Neural-network predictions for materials that may not exist (not calculations).

Task: estimate the ML-r2SCAN+rVV10 result for the sodium mercury iodide Na2HgI4 (I-4, no. 82) (remark: without LO-TO splitting).
Answer: highest-frequency Γ mode without LO–TO splitting 164 cm^-1

Task: estimate the ML-DFT-r2SCAN result for Rh2ScSn (Fm-3m) (remark: without LO-TO splitting).
Answer: highest-frequency Γ mode without LO–TO splitting 230 cm^-1

Q: What does ML-r2SCAN+rVV10 give for Sr5Sb3F (I4/mcm, no. 140) (remark: without LO-TO splitting)?
A: The highest-frequency Γ mode without LO–TO splitting is 274 cm^-1.

Q: What does ML-DFT-r2SCAN give for Li6AcLu2At15 (P2/c, no. 13) (remark: without LO-TO splitting)?
A: The highest-frequency Γ mode without LO–TO splitting is 252 cm^-1.